Rough figures, taken from calculations and perturbed at random

compound  space group  case  theory  remark  result
wurtzite GaN  -  Mg_Ga-V_N pair  approximate HSE06  -  complex binding energy for total charge 0 0.89 eV
bixbyite In2O3  Ia-3  one Hf atom in place of a host In atom immediately neighbouring an interstitial O atom  approximate HSE06  -  complex binding energy, Hf_In(+1) + O_i(0) → Hf_In–O_i(+1) 0.34 eV
HfZrO4  Pc  F_O-W_Hf complex, an ordered alloy  approximate HSE06  -  pair binding energy at total charge +2 -0.33 eV
θ-Al2O3  -  vacancy on the Al sublattice adjacent to substitutional Si on the Al site  approximate HSE06  the host may rearrange around Si_Al–v_Al(+2); v_Al(+2) can rearrange into a lower defect; the host may rearrange around v_Al(+2)  binding energy evaluated at the valence band's top -1.17 eV